# Surrogate-model predictions

Crystal & Symmetry & Case & Theory & Remark & Result \\
\hline
CuMg$_8$Cd$_{16}$Zn$_7$Se$_{32}$ & C2, no. 5 & - & ML-r2SCAN meta-GGA & - & r2SCAN electronic dielectric constant 6.53 \\
C$_{11}$H$_{10}$Se$_2$ & F222, no. 22 & - & ML-r2SCAN+rVV10 & - & effective mass of holes 4.9 m_e \\
MnNi3Sn6Ge2O18 & R-3 & - & ML-r2SCAN meta-GGA & - & orientation-averaged linear expansion coefficient α(300 K) 7.1 ppm/°C \\
YMo4N5 & Pmma & (210) surface & ML-r2SCAN meta-GGA & - & vacuum work function 3.78 eV \\
Pt(111) (Fm$\bar{3}$m)/AlB$_2$(0001) (P6/mmm) interface & - & - & ML-r2SCAN+rVV10 & this method failed a lab check & interface separation energy 4.76 J m-2 \\
MgIrZn2Al & Imm2 & - & ML-r2SCAN meta-GGA & - & Drude plasma frequency 5.77 eV \\
TiFe & R-3m & (01-12) surface & ML-RPBE & - & RPBE ΔE$_{ads}$(*O) -2.63 eV \\
Cr$_2$AlC(10$\bar{1}$0) (P6$_3$/mmc)/GaAs(110) (F$\bar{4}$3m) interface & - & - & ML-r2SCAN+rVV10 & this method failed a lab check & interface separation energy 1.07 J m-2 \\
MgSrCa2S4 & C2 & at 300 K & ML-r2SCAN+rVV10 & - & isotope-pure lattice thermal conductivity (LTC) 4.8 W m-1 K-1 \\
Th$_3$CdP$_3$ & P4/mmm, no. 123 & - & ML-r2SCAN meta-GGA & - & incompressibility 97 GPa \\
Ge2TeO & R3m & As on Te's site & ML-DD-RSH-CAM & further charges may be stable & (0/−) acceptor level above the valence band 0.06 eV \\
glassy MgO/La2O3-doped SiO2 (6.2 mol% MgO and 2.6 mol% La2O3) & - & - & ML-HSE06 hybrid DFT & a learned potential made the glass & predicted band gap E$_g$ including band-tail states 5.87 eV \\
Al0.625Ga0.375As/InP on InP(001) & - & - & ML-HSE06 + SOC & this method failed a lab check & VBM of the first layer relative to the second layer 0.28 eV \\
Ba$_{0.5}$Ca$_{0.5}$Sn$_{0.5}$Ti$_{0.5}$O$_3$/KNbO$_3$ heterostructure (substrate: CaSnO$_3$(001)) & - & - & an ML model of a dielectric-dependent hybrid + SOC & this method failed a lab check & VBM of the first layer relative to the second layer -0.38 eV \\
Na2Ac6Tl2Te11 & Fddd & (001) surface, from the bulk band edges & ML-r2SCAN+rVV10 & - & ionization potential (IP) 4.76 eV \\
Al$_{23}$O$_7$ & P3m1, no. 156 & - & ML-r2SCAN+rVV10 & - & incompressibility 113 GPa \\
Zn3AsSe4 & I-42m & - & ML-r2SCAN meta-GGA & - & room-temperature resistivity 100 micro-ohm cm \\
Ta3P & Pm-3n & (110) surface & ML-r2SCAN+rVV10 & - & vacuum work function 4.11 eV \\
Hf$_4$CuSi$_4$/ZnO(10$\bar{1}$0) interface & - & - & ML-r2SCAN meta-GGA & - & areal energy density of the interface -1.42 J m-2 \\
crystalline Co$_3$Hf/HfO$_2$, with 2 interfacial O atoms per nm² & - & - & ML-r2SCAN meta-GGA & a learned potential made the glass & work of separation with slabs frozen at the interface geometry 3.57 J m-2 \\
Ba$_3$Zr$_2$O$_7$ & Ccce, no. 68 & - & ML-HSE06 with spin-orbit coupling where it matters, over all directions & - & conduction-band effective mass 0.64 m_e \\
Be$_3$Sb$_2$P$_4$ & P222$_1$, no. 17 & - & ML-HSE06 hybrid DFT & - & predicted electronic band gap 0.69 eV \\
Ba$_2$In$_3$Ga$_2$Rh$_7$ & P1, no. 1 & - & ML-r2SCAN meta-GGA & - & formation energy from the elements -0.52 eV atom⁻¹ \\
amorphous Ga73Bi18Mo9 oxide & - & - & ML-r2SCAN+rVV10 & a learned potential made the glass & Young modulus 79 GPa \\